Machine-learning estimates, not calculations

ML-estimated r2SCAN+rVV10 run on trigonal Ta2C (0001) deposited on hexagonal BeO (0001)B (remark: this method failed a lab check: work of separation) finished: interfacial work of separation = 2.1 J m-2